Estimated by a model fitted to DFT

formula & theory & remark & ideal work of separation [J/m²] \\
\hline
I4$_1$/amd Mo$_2$N (001)/Pbca PdSe$_2$ (001) interface & ML-predicted r2SCAN+rVV10 & this method failed a lab check: work of separation & 1.8 \\